- non-crystalline As42B20Te38 (at.%): ML-r²SCAN+rVV10 (remark: a learned potential made the glass) formation energy 0.06 eV/atom
- non-crystalline CaO–Al2O3 (88.3 mol% CaO, 11.7 mol% Al2O3): ML-r²SCAN+rVV10 (remark: a learned potential made the glass) formation energy -3.13 eV/atom
- amorphous Bi51Zr37Ti12 oxide: ML-r²SCAN+rVV10 (remark: a learned potential made the glass) formation energy -2.51 eV/atom
- amorphous Ti55Al25Mo20 oxide: ML-r²SCAN+rVV10 (remark: a learned potential made the glass) formation energy -3.04 eV/atom
- non-crystalline GeO2–Al2O3–Y2O3 (81.7 mol% GeO2, 12.4 mol% Al2O3, 5.9 mol% Y2O3): ML-r²SCAN+rVV10 (remark: a learned potential made the glass) formation energy -2.19 eV/atom
- non-crystalline Ga14P52Se34 (at.%): ML-r²SCAN+rVV10 (remark: a learned potential made the glass) formation energy -0.17 eV/atom
- non-crystalline SiO2–B2O3–ZrO2 (61.1 mol% SiO2, 19.8 mol% B2O3, 19.2 mol% ZrO2): ML-r²SCAN+rVV10 (remark: a learned potential made the glass) formation energy -2.93 eV/atom
- a-Ta48Mo27B25 (at.%): ML-r²SCAN (remark: a learned potential made the glass) formation energy -0.09 eV/atom
- a-Mg59Ti41 (at.%): ML-r²SCAN (remark: a learned potential made the glass) formation energy 0.17 eV/atom
- non-crystalline Al21O53H26 (at.%, mass density 2.052 g cm⁻³): ML-r²SCAN+rVV10 (remark: a learned potential made the glass) formation energy -2.27 eV/atom
- non-crystalline Ga15Te17Se68 (at.%): ML-r²SCAN+rVV10 (remark: a learned potential made the glass) formation energy -0.16 eV/atom
- amorphous Fe82B13Cr5: ML-r²SCAN (remark: a learned potential made the glass) formation energy 0.11 eV/atom